| Formula | Space group | System | Theory | Remark | Result |
|---|---|---|---|---|---|
| amorphous SiO2/HfO2 gate stack with 50% Mo–50% Ta oxide dipole layer | - | - | ML-DFT-r2SCAN | a learned potential made the glass; this method failed a lab check; the HfO2 is largely crystalline | change in threshold voltage -0.286 V |
| Cs2CoO3 | Pm, #6 | - | ML-DFT-r2SCAN | without LO-TO splitting | highest phonon wavenumber at q = 0 (without LO–TO splitting) 731 1/cm |
| CaScBi | P4/nmm, #129 | - | ML-r²SCAN+rVV10 | - | E_form -0.79 eV atom⁻¹ |
| amorphous Ge23In14Te63 | - | - | ML-r²SCAN+rVV10 | a learned potential made the glass | tensile modulus 24.6 GPa |
| RbSbSe2 | C2/c, #15 | native Se interstitial | ML-DFT-HSE06 | further charges may be stable | (+1/0) CTL above the VBM 0.24 eV |
| Mg3Rh4Sn(111) slab | P4/mmm, #123 | - | ML-DFT-r2SCAN | - | work function Φ 4.13 eV |
| Ge13P23Te64 glass | - | - | ML-r²SCAN with HSE06's shift | a learned potential made the glass; this method failed a lab check | predicted optical band gap (Tauc) 0.56 eV |
| non-crystalline Ni62Ta10Si28 | - | - | ML-DFT-r2SCAN | a learned potential made the glass; the modulus is about 15% above a fully relaxed glass's | tensile modulus 150 GPa |
| Cr4Sn | R-3m | - | ML-DFT-r2SCAN | - | bulk modulus 90 GPa |
| bilayer V2Se3 | - | - | ML-r²SCAN+rVV10 | this method failed a lab check | separation work 0.344 J/m² |
| (SiO2)0.795(Sc2O3)0.12(Al2O3)0.084 glass | - | - | ML-DFT-HSE06 | a learned potential made the glass | predicted band gap (tail states included) 5.69 eV |
| TiN (001) deposited on Ti-terminated PbTiO3 (100) | - | - | ML-r²SCAN+rVV10 | this method failed a lab check | work of interfacial separation per unit area 1.94 J/m² |
| B0.78Zr0.22O1.294N0.211 glass | - | - | ML-r²SCAN with HSE06's shift | a learned potential made the glass; this method failed a lab check | predicted optical band gap (Tauc) 4.80 eV |
| NaSrAlF6 | Pna21, #33 | - | ML-DFT-HSE06 | - | predicted energy gap 9.54 eV |
| MgGa6Sn11Au3 | Pm, #6 | - | ML-DFT-r2SCAN | - | E_form -0.01 eV atom⁻¹ |
| Sc3Si | Pm-3m | - | ML-DFT-PBEsol | - | electrical resistivity at 300 K 62 micro-ohm cm |
| MgPd3Sn2 | C2/m, #12 | - | ML-DFT-r2SCAN | - | predicted energy gap 0.00 eV |
| Au (111) deposited on ScPO4 (100) | - | - | ML-r²SCAN+rVV10 with HSE06 band edges | - | φ_Bn 2.59 eV |
| amorphous Ta70Ti30 oxide | - | - | ML-r²SCAN+rVV10 | a learned potential made the glass | density 6.69 g/cc |
| TmFeZn2 | P4332, #212 | - | ML-DFT-r2SCAN | - | shear modulus G 45.6 GPa |
| Mg16Al12F | Cm, #8 | - | ML-DFT-r2SCAN | - | bulk modulus 55 GPa |
| Zr2TiNi4Sb4(001) slab | I-42m, #121 | from the bulk band edges | ML-DFT-HSE06 | - | valence band maximum below the vacuum level 4.52 eV |
| amorphous silicon lanthanum oxide (La/(Si+La) = 0.02) | - | - | ML-DFT-HSE06 | a learned potential made the glass | predicted band gap (tail states included) 6.26 eV |
| TaB2/Ge (001) interface | - | - | ML-r²SCAN with HSE06 band edges | this method failed a lab check | φ_Bn 0.59 eV |
| ordered TbMg1.5Cd0.5Te2Se2 | P21/c, #14 | - | ML-r²SCAN, quasi-harmonic to first order | - | r2SCAN-calculated average linear thermal expansivity at T = 300 K 12.5 ppm/K |
| Y3Ru3Zn | Cmcm | (100) surface | ML-DFT-r2SCAN | - | work function Φ 3.41 eV |
| Ag2CaUF8 | I-4m2, #119 | - | ML-DFT-HSE06 | - | predicted energy gap 3.10 eV |
| C7H12Br6N6O6 | C2, #5 | - | ML-r²SCAN+rVV10 | - | electron effective mass m* 6.5 m_0 |
| non-crystalline Co91B9 | - | - | ML-DFT-r2SCAN | a learned potential made the glass | density 8.68 g/cc |
| SrCa2YPd | P4/mmm, #123 | - | ML-DFT-r2SCAN | - | shear modulus G 16.0 GPa |
| In0.5Al0.5As0.6875Sb0.3125/Hg0.25Cd0.625Mg0.125Se0.625Te0.375 heterostructure grown on GaSb(110) | - | - | ML-HSE06 + spin-orbit coupling | this method failed a lab check | ΔE_c (Hg0.25Cd0.625Mg0.125Se0.625Te0.375 relative to In0.5Al0.5As0.6875Sb0.3125) -0.31 eV |
| Ge/Si1−xSnx (x = 0.0625) heterostructure grown on Si0.65625Ge0.34375(001) | - | - | ML-HSE06 + spin-orbit coupling | this method failed a lab check | ΔE_c (Si0.9375Sn0.0625 relative to Ge) -0.47 eV |